Estimates only: a machine-learned model predicted what each named method would give, and no value below is a calculation or measurement. Some random noise has been added.

Modelling an interface holding Ti at an areal density of 11.3 nm^-2 between Sn(100) and ZrO2(001) (tetragonal zirconia structure) (remark: this method failed a lab check: a work of adhesion's change between two substrates) with ML-r2SCAN+rVV10, one finds that the relaxed separation work is about 2.6 J/m2.
Applied to a layer of RuAl(110) on a substrate of ZrO2(111) (baddeleyite structure) with O at 10.1 atoms per nm² sandwiched between them (remark: this method failed a lab check: a work of adhesion's change between two substrates), ML-r2SCAN+rVV10 gives the relaxed adhesion energy (work per area to split the interface, minimized over which surface keeps the impurity) as about 1.47 J/m².
Entry for the Ag(001)-on-HfSi(111) (FeB structure) interface carrying Cl at 8.3 atoms per nm² (remark: not checked against measurements): ML-r2SCAN work of separation after relaxation = 0.4 J/m2.
Evaluating the relaxed separation energy per unit area for the RuAl(110)/MoB(112) (α-MoB structure) interface with 11.7 S atoms per square nanometre (remark: this method has passed no lab check, and failed one on pairs that react) with ML-r2SCAN+rVV10 gives 2.02 J/m2.
Here the relaxed work of separation for Pd(001) bonded to C-ended tungsten carbide-type WC(0001) with an amount of H equivalent to 0.33 ML in between (remark: this method has passed no lab check, and failed one on pairs that react) is given by ML-r2SCAN+rVV10 as 3.73 J/m2.
At the ML-r2SCAN level, the film-substrate work of separation (including relaxation, with the impurity remaining on the surface where it is more stable) for a layer of Ir(111) on a substrate of KCl(001) (rock salt structure) with C at 4.1 atoms per nm² sandwiched between them (remark: not checked against measurements) is 0.2 J/m2.
As for the Pd(111)/BeO(10-10) (wurtzite structure) stack with 0.55 ML of Al between the layers (remark: this method failed a lab check: a work of adhesion's change between two substrates), the work of separation (relaxed separated slabs minus the joined interface, per unit area, with the impurity on its preferred side) with ML-r2SCAN+rVV10 comes out at 0.8 J/m2.
ML-r2SCAN work of separation (relaxed, with the impurity staying on whichever surface gives the lower energy) for the Ta(110)-on-wurtzite-type AlN(11-20) interface carrying 3.1e14 O atoms per square centimetre (remark: not checked against measurements): about 1.75 J/m².
In ML-r2SCAN+rVV10, the relaxed work of adhesion associated with Ir(111) deposited over 6.1 F atoms per square nanometre on delafossite-type PtCoO2(11-20) (remark: this method has passed no lab check, and failed one on pairs that react) is 1.8 J/m².
[ML-r2SCAN+rVV10] The relaxed separation work for an overlayer of Cu(001) on ζ-Fe2N-type V2C(111) with O at an areal density of 3.4 nm^-2 at the buried interface (remark: this method has passed no lab check, and failed one on pairs that react) is 2.3 J/m².
Question: For Al(001) bonded to rock salt-type LiF(001) with Al at 11.3 atoms per nm² in between (remark: this method failed a lab check: a work of adhesion's change between two substrates), what is the work of separation in ML-r2SCAN+rVV10? Answer: 0.2 J/m2.
